Estimates, from a fitted model

Columns: ML-estimated elastic constant C11 [GPa]; ML-estimated enthalpy of formation [eV per atom]; ML-estimated mean atomic volume [Å³ per atom]
K$_2$CsN: 29 0.08 33.3
TeP$_2$: 59 -0.05 24.8
LaAl$_{0.96}$Fe$_{0.04}$O$_{2.992}$: 340 -3.68 10.92
Cu$_4$DyI$_8$: 29 -0.70 33.0
KPRb$_2$O$_4$: 67 -2.49 17.68
PrBI6: 23 -0.85 39.5
Ca2InSbO6: 260 -2.53 12.45
Ag$_{0.9}$Au$_{0.1}$: 140 -0.02 17.00
Ru$_2$PtCs$_3$K$_2$Cl$_{15}$: 21 -1.44 28.5
Cu$_{0.93}$Au$_{0.07}$: 180 -0.02 12.14
YB$_2$Co$_2$C: 310 -0.49 10.87
potassium calcium fluoride (space group Pm$\bar{3}$m): 110 -3.73 16.84
Rh$_3$Ge: 320 -0.36 13.79
Rb2Ge5: 45 -0.19 29.4
ReCs$_4$CO$_3$F$_9$: 22 -2.49 19.56
HfS$_{1.9}$O$_{0.1}$: 140 -1.84 21.9
Bi$_4$CaO$_7$: 90 -1.58 16.33
AuIrCe$_4$: 69 -0.59 27.5
ZnSb$_2$: 69 -0.12 29.6
CaSb$_2$Cl$_7$F$_{13}$: 18 -1.76 20.3
Ni$_2$LuB$_2$N: 320 -0.77 10.32
FeC$_{0.882}$S$_{0.098}$: 340 0.01 9.15
K$_2$BaS$_{0.3}$Mo$_{1.7}$O$_8$: 67 -2.39 16.89
Si$_2$NiSnO$_7$: 230 -2.45 11.53